A fitted model's guesses for real and hypothetical materials (not first-principles results)

When a film of Ir(111) on rock salt-type NaF(001) is calculated with ML-r2SCAN+rVV10 with HSE06 band edges, the electron barrier is 5.04 eV. When a film of Sb(0001) on monoclinic tungsten trioxide-type WO₃(001) is calculated with ML-r2SCAN+rVV10 with HSE06 band edges, the electron barrier is 0.36 eV. When a film of W(110) on rock salt-type CaO(110) is calculated with ML-r2SCAN+rVV10 with HSE06 band edges, the electron barrier is 1.44 eV. When a film of Pd(111) on Al₂O₃(011̄2) (corundum type) is calculated with ML-r2SCAN+rVV10 with HSE06 band edges, the electron barrier is 4.69 eV. When a film of Pb(111) on β-YF3-type YF₃(001) is calculated with ML-r2SCAN+rVV10 with HSE06 band edges, the electron barrier is 4.16 eV. We ran ML-r2SCAN+rVV10 with HSE06 band edges on Pb(111) on MgAl2O4(001) (spinel structure) and found that its electron barrier is 3.11 eV. We ran ML-r2SCAN+rVV10 with HSE06 band edges on a film of Be(0001) on orthorhombic perovskite-type SrSnO₃(001) and found that its electron barrier is -0.12 eV. We ran ML-r2SCAN+rVV10 with HSE06 band edges on a film of Ir(001) on monoclinic tungsten trioxide-type WO₃(001) and found that its electron barrier is 0.27 eV. We ran ML-r2SCAN+rVV10 with HSE06 band edges on a film of CuZn(110) on orthorhombic perovskite-type SrHfO₃(001) and found that its electron barrier is 2.17 eV. When Ir(111) on YTaO4(−111) (M′-fergusonite structure) is calculated with ML-r2SCAN+rVV10 with HSE06 band edges, the electron barrier is 2.41 eV. When a film of CuAu(101) on scheelite-type LiYF₄(101) is calculated with ML-r2SCAN+rVV10 with HSE06 band edges, the electron barrier is 4.54 eV. We ran ML-r2SCAN+rVV10 with HSE06 band edges on Au(001) on LaGaO3(120) (orthorhombic perovskite structure) and found that its electron barrier is 2.91 eV. We ran ML-r2SCAN+rVV10 with HSE06 band edges on a film of Rh(001) on Li-terminated γ-LiAlO2-type LiAlO₂(101) and found that its electron barrier is 2.84 eV. When TiN(001) on CaWO4(001) (scheelite structure) is calculated with ML-r2SCAN+rVV10 with HSE06 band edges, the electron barrier is 0.58 eV. When a film of Tl(0001) on fluorite-type PbF₂(110) is calculated with ML-r2SCAN+rVV10 with HSE06 band edges, the electron barrier is 1.96 eV. We ran ML-r2SCAN+rVV10 with HSE06 band edges on a film of Ni(111) on monazite-type LaPO₄(001) and found that its electron barrier is 3.30 eV. We ran ML-r2SCAN+rVV10 with HSE06 band edges on a film of Ga(010) on Zr-terminated orthorhombic perovskite-type SrZrO₃(010) and found that its electron barrier is 1.83 eV. We ran ML-r2SCAN+rVV10 with HSE06 band edges on a film of W(110) on B-type pentoxide-type Ta₂O₅(110) and found that its electron barrier is 1.05 eV. When a film of TiN(001) on trigonal boria-type B₂O₃(011̄1) is calculated with ML-r2SCAN+rVV10 with HSE06 band edges, the electron barrier is 1.88 eV. We ran ML-r2SCAN+rVV10 with HSE06 band edges on a film of Mo(110) on zircon-type YVO₄(110) and found that its electron barrier is 0.36 eV. When a film of Mo(110) on rock salt-type SrO(001) is calculated with ML-r2SCAN+rVV10 with HSE06 band edges, the electron barrier is 1.54 eV. When a film of In(101) on rock salt-type SrO(110) is calculated with ML-r2SCAN+rVV10 with HSE06 band edges, the electron barrier is 1.22 eV. When TiAl(101) on Al-ended LiAlO2(101) (γ-LiAlO2 structure) is calculated with ML-r2SCAN+rVV10 with HSE06 band edges, the electron barrier is 2.57 eV. We ran ML-r2SCAN+rVV10 with HSE06 band edges on a film of Au(111) on rutile-type SnO₂(100) and found that its electron barrier is -0.34 eV.